A fitted model's guesses (not calculations)

Within ML-r2SCAN with HSE06 band edges, Br on S's site in YSF (P4/nmm) (remark: further charges may be stable) is found to have a transition level above valence band (+1/0) of 2.24 eV.

Within ML-DFT-r2SCAN, crystalline PdLu in contact with a-Al2O3 (remark: a learned potential made the glass; this method failed a lab check) is found to have an effective work function of 3.59 eV.

ZnTi2Ta4MgO16 (C2/c, no. 15) was studied in ML-DFT-HSE06, where its formation energy equals -2.90 eV per atom.

a film of Sr(001) on SrVO3(110) (cubic perovskite structure) was studied in ML-r2SCAN+rVV10 (remark: this method failed a lab check), where its work of separation equals 1.72 J/m².

amorphous Mo90Sr10 oxide was studied in ML-r2SCAN+rVV10 (remark: a learned potential made the glass), where its Young's modulus equals 40.3 GPa.

Within ML-r2SCAN+rVV10 with HSE06 band edges, Mn_V in V2O9Se2 (P2_1/c, no. 14) (remark: further charges may be stable) is found to have a transition level above valence band (+1/0) of 0.85 eV.

largely disordered LaRe in contact with a-Al2O3, interfacial oxygen 2 nm⁻² was studied in ML-DFT-r2SCAN (remark: a learned potential made the glass; this method failed a lab check), where its effective work function equals 3.02 eV.

amorphous Ta0.9Cu0.1O2.35 on monolayer MoS2 was studied in ML-r2SCAN with hybrid band edges (remark: a learned potential made the glass; this method failed a lab check), where its electron barrier equals 1.10 eV.

Al2Pt2NiAgTi2 (P-4m2, no. 115) was studied in ML-DFT-r2SCAN, where its bulk modulus equals 179 GPa.

V15Cu13RhAu2 (Pm) was studied in ML-DFT-r2SCAN, where its bulk modulus equals 157 GPa.

Within ML-DFT-r2SCAN, a Mo2S3 contact to CdZnTe2(001) is found to have an interface energy of 0.44 J/m².

Sb(0001) on LiTaO3(10−10) (lithium niobate structure) was studied in ML-r2SCAN+rVV10 with HSE06 band edges, where its electron barrier equals 1.78 eV.

Mn2Ga6Fe9Pt (P-6) was studied in ML-DFT-r2SCAN, where its formation energy equals -0.12 eV per atom.

Within ML-DFT-r2SCAN, amorphous SiO2/HfO2 with a dipole layer of Be oxide (10.9×10¹⁴ cations/cm²) (remark: a learned potential made the glass; this method failed a lab check; the HfO2 is largely crystalline) is found to have a threshold shift of 0.054 V.

a hexagonal MoTe2(0001)/tetragonal GeO2(100) stack was studied in ML-r2SCAN+rVV10 (remark: this method failed a lab check), where its work of separation equals 0.33 J/m².

the InxAl1−xAs (x = 0.75)/InxAl1−xAs (x = 0.5625) heterojunction, strained to InAs (001) was studied in ML-HSE06 + SOC (remark: this method failed a lab check), where its electron barrier from the first layer into the second equals 0.23 eV.

S as a dilute alloying solute in bcc calcium metal was studied in ML-DFT-r2SCAN, where its heat of solution from its element equals -2.81 eV.

Within ML-r2SCAN+rVV10 with HSE06 band edges, K2S(110)/SrO2(001) is found to have a valence offset (film less substrate) of 1.13 eV.

crystalline W3Au in contact with a-SiO2 was studied in ML-DFT-r2SCAN (remark: a learned potential made the glass), where its unrelaxed work of separation equals 1.38 J/m².

Mn2NiLi8O3F8 (Cm, no. 8) was studied in ML-r2SCAN+U, where its estimated band gap equals 2.23 eV.

the AlZn2Sc3(201) surface (Cmmm, no. 65) was studied in ML-DFT-r2SCAN, where its work function equals 3.80 eV.

amorphous tellurium boron oxide (Te0.59B0.41O1.795) was studied in ML-r2SCAN+rVV10 (remark: a learned potential made the glass), where its formation energy equals -1.57 eV/atom.

BaF2(111)/KBr(100) was studied in ML-r2SCAN+rVV10 with HSE06 band edges, where its valence offset (film less substrate) equals -2.46 eV.

a-S-Ge-Se-Si-As (14 at.% Ge, 13 at.% Se, 10 at.% Si and 6 at.% As, balance S) was studied in ML-r2SCAN+D3 (remark: a learned potential made the glass), where its estimated gap without tail states equals 2.34 eV.